Machine-learned estimates follow: all values approximate what the named method would give, and none is a calculation or measurement. Some random noise has been added.

The table lists the surrogate HSE06 hybrid DFT interstitial detachment energy (cost of moving the added interstitial far from the cluster, all species neutral) for an extra Ru atom between lattice sites added to a cluster of four N substituted next to a vacancy in diamond cubic silicon (Fd-3m) as -0.3 eV.
[surrogate HSE06 hybrid DFT] The full dissociation energy (cost of separating the cluster into a vacancy and individual dopants, all neutral) for a vacant site bordered by three S and one Mg in substitutional positions in diamond cubic Si (Fd-3m) is 9.8 eV.
The entry for CuAu(101)/TiSi(210) with a sheet density of 5.5e14 Cl atoms per cm² between film and substrate (remark: this method has passed no lab check, and failed one on pairs that react) records the surrogate r²SCAN+rVV10 relaxed separation energy per unit area as 0.4 J/m².
Question: For one Ti atom in an interstitial position bound to a complex of one vacancy and four Bi on adjoining lattice sites in diamond cubic Si (Fd-3m) (remark: all defects neutral), what is the stepwise interstitial binding energy in surrogate HSE06 hybrid DFT? Answer: 0.59 eV.
In the surrogate r2SCAN meta-GGA description of the Pb/Si(111) heterointerface hosting Mo at an interstitial site (remark: an idealized interface), the minimum segregation energy (interface minus semiconductor interior, at the most favourable site) is about -1.1 eV.
Within surrogate HSE06 hybrid DFT, the binding energy E_b for neutral defects (energy cost of separating the pair) for Sn on Ge's site next to interstitial Au in zinc-blende SiGe (F-43m, an ordered alloy) comes to about -0.1 eV.
